According to ML-HSE, Al2AsLiS2 (I-4m2) has a predicted bandgap energy of 2.76 eV. At the ML-HSE06 on a learned potential's paths level, Zn migration by the vacancy mechanism in BaZnHg2Se4 (P-1) (charge: 2, path: the easiest) shows a barrier height for migration of 1.23 eV. According to ML-HSE, CrHfO6V (110) (P42nm) (from the bulk band edges) has an ionization potential of 7.57 eV. At the ML-r2SCAN+rVV10 with HSE06 band edges level, S on Br's site in CsCdBr3 (P63/mmc) (in the growth that favours it most) (remark: further charges may be stable) shows a formation energy with the Fermi level at midgap of 1.09 eV. At the ML-r2SCAN+rVV10 level, Mg3In4 (I4/mmm) shows a B0 of 48.1 GPa. At the ML-r2SCAN+rVV10 level, monolayer GaS on AuIn2(111) shows an unrelaxed work of separation W_sep of 0.28 J/m2. At the ML-r²SCAN level, Ge7H9Mg7Tb7Ti (C2/m) shows an electron-phonon resistivity at 300 K of 74 μΩ-cm. According to ML-r²SCAN, GaO4P (P3121) has a r2SCAN-BTE orientationally averaged lattice thermal conductivity at room temperature in the isotopically pure limit of 2.97 W/(m·K).